Properties predicted by machine learning for known or invented materials (not calculations):

Q: What does an ML model of the study of adsorption in HSE06 (starting from r2SCAN's structures) give for a Ru3Sb3TiWZr(111) slab [#65]?
A: The adsorption energy of OH by HSE06 is -1.39 eV.

Task: estimate the ML-hybrid DFT (HSE06) result for HgGa2S2 [C2/m].
Answer: electronic permittivity 7.12